Formula, Space group, Theory, Vibrational free energy at 600 K [meV atom⁻¹]
FeIrF6, R-3, ML-r2SCAN meta-GGA, -74